Surrogate-model predictions

At the ML-predicted r2SCAN+rVV10 level, AlGaAs2(100) [zincblende (110)] covered by Sn(100) (remark: this method failed a lab check: work of separation) shows a work of separation of 0.82 J/m². At the ML-predicted r2SCAN+rVV10 level, the Ta-terminated Ta2B(001)/CoAl(110) interface (remark: this method has passed no lab check, and failed one on pairs that react) shows a work of separation of 4.45 J/m². According to ML-predicted r2SCAN+rVV10, cubic LaAlO3(100) covered by Y2BiO2(001) (remark: this method failed a lab check: work of separation) has a work of separation of 2.73 J/m². According to ML-predicted r2SCAN+rVV10, Ag3PO4(110) covered by W2C(010) (remark: this method failed a lab check: work of separation) has a work of separation of 2.63 J/m². According to ML-predicted r2SCAN+rVV10, the MoSi-terminated Mo3Si(001)/Ca(001) interface (remark: this method has passed no lab check, and failed one on pairs that react) has a work of separation of 2.23 J/m². According to ML-predicted r2SCAN+rVV10, VFeSb(100) covered by ZnGa2Se4(001) has a work of separation of 2.08 J/m². According to ML-predicted r2SCAN+rVV10, tetragonal HfO2(101) covered by Pd3Sn(111) (remark: this method failed a lab check: work of separation) has a work of separation of 0.86 J/m². At the ML-predicted r2SCAN+rVV10 level, P-62m Pd2Si(10-10) on Pm-3m RbCaF3(110) (remark: this method failed a lab check: work of separation) shows a work of separation of 0.74 J/m². According to ML-predicted r2SCAN+rVV10, NdMg2(100) covered by ZrB2(10-11) has a work of separation of 2.54 J/m². At the ML-predicted r2SCAN+rVV10 level, InGaSb2(100) [zincblende (110)] covered by PdCu3(111) (remark: this method failed a lab check: work of separation) shows a work of separation of 1.71 J/m². According to ML-predicted r2SCAN+rVV10, Ag(110) covered by AlB2-type YSi2(10-10) has a work of separation of 1.8 J/m². According to ML-predicted r2SCAN+rVV10, I4/mcm V5Si3(110) on P4/mmm CoPt(101) has a work of separation of 4.78 J/m². According to ML-predicted r2SCAN+rVV10, Ba2ZnBi2(010) covered by SiO2(110) [I-42d] has a work of separation of 1.76 J/m². At the ML-predicted r2SCAN+rVV10 level, Ca2AsI(10-14) covered by rhombohedral GeTe(11-20) shows a work of separation of 0.63 J/m². At the ML-predicted r2SCAN+rVV10 level, Ag2SO4(111) covered by Ni(100) (remark: this method failed a lab check: work of separation) shows a work of separation of 1.51 J/m². According to ML-predicted r2SCAN+rVV10, hexagonal NbN(10-10) covered by CoSi2(111) has a work of separation of 2.02 J/m².